Estimates, from a fitted model

# ML-estimated bulk modulus [GPa]; ML-estimated θ_D [kelvin]; ML-estimated volume per atom [Å^3]; ML-estimated thermal conductivity [W/(m K)]; ML-estimated H_V [GPa]
Ga₂HgO₄ (gallium mercury oxide) | 160 327 11.9 4.25 6.5
Ce3MgGa | 38 182 30 1.16 1.9
TmGePt | 140 262 18.6 15.6 5.5
Ce₃Sn₆.₄₄Bi₀.₅₆ intermetallic | 61 205 27 8.6 2.3
SrYb₂Al₂O₇ (strontium ytterbium aluminum oxide) | 170 540 11.2 4.01 13
CaMgTi₂O₆ (calcium magnesium titanium oxide) | 170 667 10.6 2.90 9
GdAs₅ (gadolinium arsenide) | 56 254 23 2.04 3.4
LaCo₄As₁₂ (lanthanum cobalt arsenide) | 120 405 17.2 4.24 9
MgZn3Pt4O12 (space group Im-3) | 200 386 10.8 6.7 11
TbAgO₂ (terbium silver oxide) | 110 267 16.7 5.5 4.6
cubic MnIn₃ intermetallic (space group Pm3̄m) | 56 212 21 15.6 1.5
Bi₂FeZn₂ intermetallic | 55 181 22 7.0 2.2
SrMnH9 | 32 434 9.0 2.17 2.3
ZrClTe | 34 201 26 6.7 2.6
SnGeO₄ | 220 614 10.6 36.9 14
Sc2Te2.91Se0.09 | 44 236 29 1.46 2.4